crystal	symmetry	functional	mean interband ε2 from 800 to 2500 nm
Ga2RhLa5	Fmm2	ML-r²SCAN+rVV10	49.5
Ga2TiIrCa	P4/nmm	ML-r²SCAN	31.5
Ir3RuLa2Sb4	P-4m2	ML-r²SCAN	23.7
RuNd4S2	Cmcm	ML-r²SCAN+rVV10	24.5
NNiCo6	P4/mmm	ML-r²SCAN	51.2
Ga2PdRhCa	P4/nmm	ML-r²SCAN	44.0
Rh5WTi6	Cmmm	ML-r²SCAN	35.1
SnMo2Si2	Immm	ML-r²SCAN	20.6
PrSc6Ge4Bi5	P4mm	ML-r²SCAN+rVV10	24.0
Co3Mo	P4/mmm	ML-r²SCAN	61.1
BaPa4O10	I4/mmm	ML-r²SCAN	5.3
NbHf2Se2	I4/mmm	ML-r²SCAN+rVV10	17.1
Sr2LaSi3	Cm	ML-r²SCAN	16.0
CaTeAs	Cmcm	ML-r²SCAN+rVV10	13.1
AuCuSb	F-43m	ML-r²SCAN	15.7
Sn4In4Ca	I4/mmm	ML-r²SCAN	86.6
TaB	Imma	ML-r²SCAN	32.3
PtPd3Mg5La9	I422	ML-r²SCAN	44.4
CsLiMnAs2	I-4m2	ML-r²SCAN	6.5
Hf3Au4In4	Pban	ML-r²SCAN	37.5
MnPtSi2	P21/m	ML-r²SCAN	21.1
LaAg10Ga2	Fmmm	ML-r²SCAN	57.0
In3PtPdSc3	P-6	ML-r²SCAN	39.1
Ga2IrLa8	C2/m	ML-r²SCAN	48.7